Estimated by a model fitted to DFT

Compound & Space group & System & Theory & Binding energy E$_{b}$ (Fermi level in the middle of the gap, energy cost of separating the pair) [eV] \\
\hline
monoclinic HfO2 & P21/c & Lu on Hf's site next to Sn on Hf's site & ML-predicted HSE06 & 0.06 \\